Estimates, from a fitted model

Columns: ML-estimated formation enthalpy [eV/at.]; ML-estimated volume per atom [Å³/atom]; ML-estimated bulk modulus K [GPa]; ML-estimated melting point [K]; ML-estimated shear modulus [GPa]
Y5Ni3 is -0.35, 23, 58, 1100, 19
Ir0.6Co0.4O2 is -0.97, 10.4, 248, 1600, 80
Zr2Ir7 is -0.73, 15.3, 286, 2700, 170
BiS0.5Se0.5I is -0.38, 31, 23.4, 800, 12
Cs5Al3 is 0.04, 60, 5.9, 500, 2.7
AlCo2Cu is -0.22, 11.8, 163, 1400, 70
bismuth selenide chloride (BiSeCl) is -0.67, 27, 30.0, 800, 13
Cs4P2S4O3 is -1.77, 28, 15.5, 810, 7.5
C3BrN2 is 0.56, 18.5, 8.3, 340, 4.8
LiNO2 is -1.00, 11.1, 25.7, 520, 15
Co2GeO5 is -1.56, 10.5, 159, 1700, 74
AlSi2 is 0.03, 17.4, 85, 970, 45
CsAuBr4 is -0.88, 36, 10.7, 570, 4.7
TlRbTe is -0.70, 40, 15.9, 850, 8.0
CsSe is -1.15, 44, 13.7, 890, 6.5
Ba3GaOs3S4Cl13 is -1.46, 26, 25.0, 810, 10
Er2Mg2Ag2Ge3 is -0.54, 19.8, 81, 1400, 47
Be2Si is -0.08, 11.7, 105, 1600, 110
Ba4Ta3Cu9S13 is -1.15, 22, 47.7, 1400, 25
C7O8 [P-1, triclinic] is -0.56, 14.3, 5.5, 210, 3.8
KHCl2 is -1.53, 24, 15.1, 490, 8
AsF8Y is -3.06, 14.4, 26.1, 550, 16
hafnium(IV) bromide (HfBr4) [P2/c, monoclinic] is -1.58, 32, 11.7, 690, 6.6
CsGe2O4 is -2.03, 17.1, 49.5, 1200, 27
InN2Rb is 0.03, 20, 47.1, 1000, 25
Tb4S is -0.87, 27, 56, 1700, 30
Cs2ReC3N3Cl9 is -0.73, 25, 10.4, 500, 5.3
Ti3.9Si0.1 is -0.08, 17.4, 107, 1800, 49
cadmium nitride (Cd3N2) is 0.25, 15.5, 112, 1200, 42
BaH12Cl2O6 is -1.31, 11.1, 22.3, 540, 10
V4W5 is -0.06, 14.9, 251, 2500, 90
calcium bromide chloride (CaBrCl) [Pnma, orthorhombic] is -2.57, 30, 22.7, 980, 11